# Output of a DFT surrogate for materials that may not exist (not calculations)

Compound; Space group; System; Theory; Remark; Valence band maximum below the vacuum level [eV]
Ca2B8O15; P-1; (-111) surface, from the bulk band edges; ML-r2SCAN meta-GGA; -; 7.25
(100)-oriented manganese dioxide surface; Pnnm, #58; from the bulk band edges; ML-HSE06 hybrid DFT; -; 8.69
NaSr3SiS3; Pban; (011) surface, from the bulk band edges; ML-HSE06 hybrid DFT; -; 3.14
(201)-oriented Ba3GaAs3 surface; Cmce, #64; from the bulk band edges; ML-r²SCAN+rVV10; -; 3.04
(10-1)-oriented Ca2Gd2O5 surface; C2/c, #15; from the bulk band edges; ML-HSE06 hybrid DFT; -; 5.37
(10-11)-oriented Rb3HoCO5 surface; R-3m, #166; from the bulk band edges; ML-r2SCAN meta-GGA; 4f levels left out; 3.14
CuBa2O4; C2/c; (11-1) surface, from the bulk band edges; ML-HSE06 hybrid DFT; -; 4.55
Pb2Cr4S9F2; C2/m; (10-1) surface, from the bulk band edges; ML-HSE06 hybrid DFT; -; 5.89